# Learned estimates of DFT results for real and hypothetical materials (not first-principles results)

[ML-r2SCAN+rVV10] tantalum triselenide (10-1) (P2_1/m) grown on cobalt disilicide (111) (Fm-3m): interfacial contact potential = -0.03 eV
[ML-r2SCAN+rVV10] zirconium(10-10) (P6_3/mmc) grown on ruthenium(10-11) (P6_3/mmc), coincidence cell 2: interfacial contact potential = -1.20 eV
[ML-r2SCAN+rVV10] platinum(111) (Fm-3m) grown on tantalum diboride (10-11) (P6/mmm): interfacial contact potential = 1.29 eV
[ML-r2SCAN+rVV10] Im-3m Li(110) on P63/mmc Ti2AlN(0001): interfacial contact potential = -1.66 eV
[ML-r2SCAN+rVV10] Fm-3m LaSe(100) on Fm-3m Fe3Al(100): interfacial contact potential = -1.73 eV
[ML-r2SCAN+rVV10] tantalum arsenide (001) (I4_1md) grown on yttrium hexaboride (111) (Pm-3m): interfacial contact potential = 0.12 eV
[ML-r2SCAN+rVV10] PtTe(0001) (R-3m) grown on titanium nitride (100) (Fm-3m): interfacial contact potential = 1.96 eV
[ML-r2SCAN+rVV10] tantalum nitride (100) (Fm-3m) grown on tantalum disulfide (0001) (P6_3/mmc): interfacial contact potential = -2.87 eV
[ML-r2SCAN+rVV10] lanthanum dihydride (111) (Fm-3m) grown on gold(111) (Fm-3m): interfacial contact potential = -2.65 eV
[ML-r2SCAN+rVV10] Sr3SnO(110) (Pm-3m) grown on Ti4O5(100) (I4/m): interfacial contact potential = -0.76 eV
[ML-r2SCAN+rVV10] I41md NbP(103) on Fm-3m TiN(100), fit 2: interfacial contact potential = 2.22 eV
[ML-r2SCAN+rVV10] LaZn(110) (Pm-3m) grown on platinum manganese (110) (P4/mmm): interfacial contact potential = -1.44 eV
[ML-r2SCAN+rVV10] LaGa2(10-12) (P6/mmm) grown on nickel subsulfide (10-11) (R32), coincidence cell 2: interfacial contact potential = -1.38 eV
[ML-r2SCAN+rVV10] Ta5B6(111) (Cmmm) grown on titanium carbide (100) (Fm-3m): interfacial contact potential = -0.05 eV
[ML-r2SCAN+rVV10] I4/m Ti4O5(100) on Pnma TiSi(110): interfacial contact potential = -1.39 eV
[ML-r2SCAN+rVV10] thallium(0001) (P6_3/mmc) grown on tantalum(100) (Im-3m): interfacial contact potential = -0.29 eV
[ML-r2SCAN+rVV10] zirconium nitride (100) (Fm-3m) grown on tantalum monoboride (010) (Cmcm): interfacial contact potential = -2.28 eV
[ML-r2SCAN+rVV10] Pm-3m YPt3(111) on P42/mnm CrO2(100): interfacial contact potential = -2.31 eV
[ML-r2SCAN+rVV10] CaTi2O4(001) (Cmcm) grown on Zr9S2(001) (I4_1/amd): interfacial contact potential = -0.73 eV
[ML-r2SCAN+rVV10] ditantalum nitride (0001) (P-31m) grown on ThRh3(111) (Pm-3m): interfacial contact potential = 1.02 eV
[ML-r2SCAN+rVV10] molybdenum diphosphide (021) (Cmc2_1) grown on LaMg3(100) (Fm-3m): interfacial contact potential = 1.75 eV
[ML-r2SCAN+rVV10] ruthenium(10-10) (P6_3/mmc) grown on indium(101) (I4/mmm): interfacial contact potential = 0.88 eV
[ML-r2SCAN+rVV10] Immm Ti3B4(001) on P4/mmm MnPt(110): interfacial contact potential = -0.74 eV
[ML-r2SCAN+rVV10] P6/mmm TaB2(10-12) on Fm-3m ZrN(100): interfacial contact potential = 2.13 eV